Machine-learning estimates, not calculations

* cubic TaIr$_{3}$(100) grown on cubic NaCl(110): surrogate r²SCAN+rVV10 (remark: this method failed a lab check: work of separation) work of separation 0.71 J/m²
* cubic LaH$_{2}$(111) grown on orthorhombic RuAs$_{2}$(010): surrogate r²SCAN+rVV10 (remark: this method failed a lab check: work of separation) work of separation 1.93 J/m²